A fitted model's guesses for real and hypothetical materials (not calculations).

When ScZr2N3 (Fmmm) is calculated with ML-r2SCAN, the resistivity ρ at 300 K is 14.7 micro-ohm cm.
We ran ML-PBEsol on rhombohedral Mn6Si (No. 166) and found that its resistivity ρ at 300 K is 86 micro-ohm cm.
We ran ML-r2SCAN on orthorhombic Hf6GeAl5 (No. 65) and found that its resistivity ρ at 300 K is 29.0 micro-ohm cm.
When orthorhombic Fe12SiB5 (No. 71) is calculated with ML-PBEsol, the resistivity ρ at 300 K is 63 micro-ohm cm.
We ran ML-PBEsol on hexagonal CaCu5 (No. 191) and found that its resistivity ρ at 300 K is 5.3 micro-ohm cm.
We ran ML-r2SCAN on hexagonal Sc4Sb5C9 (No. 187) and found that its resistivity ρ at 300 K is 22.7 micro-ohm cm.
We ran ML-r2SCAN on triclinic ordered Hf0.5Ti1.5N (No. 2) and found that its resistivity ρ at 300 K is 45.5 micro-ohm cm.
When BeInCl2 (P-4m2) is calculated with ML-PBEsol, the resistivity ρ at 300 K is 29.4 micro-ohm cm.
When tetragonal NdRhSi3 (No. 107) is calculated with ML-r2SCAN, the resistivity ρ at 300 K is 25.2 micro-ohm cm.
We ran ML-r2SCAN on hexagonal GeAuSn (No. 186) and found that its resistivity ρ at 300 K is 27.6 micro-ohm cm.
When CaRu2B2 (I4/mmm) is calculated with ML-PBEsol+SOC, the resistivity ρ at 300 K is 32.4 micro-ohm cm.
When hexagonal Hf3Sc4As2 (No. 189) is calculated with ML-PBEsol+SOC, the resistivity ρ at 300 K is 127 micro-ohm cm.
We ran ML-r2SCAN on orthorhombic Li3Pt4Al (No. 47) and found that its resistivity ρ at 300 K is 5.7 micro-ohm cm.
We ran ML-r2SCAN on monoclinic Ba3Zr8Ta3C2N4 (No. 6) and found that its resistivity ρ at 300 K is 51 micro-ohm cm.
When tetragonal YScCo10Ge3 (No. 139) is calculated with ML-r2SCAN, the resistivity ρ at 300 K is 45.9 micro-ohm cm.
When orthorhombic NiB4 (No. 58) is calculated with ML-PBEsol, the resistivity ρ at 300 K is 26.8 micro-ohm cm.
When orthorhombic Rh3Se2 (No. 25) is calculated with ML-PBEsol+SOC, the resistivity ρ at 300 K is 65 micro-ohm cm.
When orthorhombic CuAlC (No. 63) is calculated with ML-r2SCAN, the resistivity ρ at 300 K is 18.0 micro-ohm cm.
We ran ML-PBEsol on Ti4C3N (R-3m) and found that its resistivity ρ at 300 K is 12.4 micro-ohm cm.
When Hf30Fe3Sb10Pd2 (P63/mmc) is calculated with ML-PBEsol+SOC, the resistivity ρ at 300 K is 127 micro-ohm cm.
We ran ML-PBEsol+SOC on tetragonal Ti5Zn3 (No. 123) and found that its resistivity ρ at 300 K is 55 micro-ohm cm.
When monoclinic Fe12GeRu6Pt12C2 (No. 5) is calculated with ML-r2SCAN, the resistivity ρ at 300 K is 59 micro-ohm cm.
When cubic MgSn2 (No. 227) is calculated with ML-r2SCAN, the resistivity ρ at 300 K is 21.7 micro-ohm cm.
We ran ML-r2SCAN on cubic NiPSe (No. 198) and found that its resistivity ρ at 300 K is 30.0 micro-ohm cm.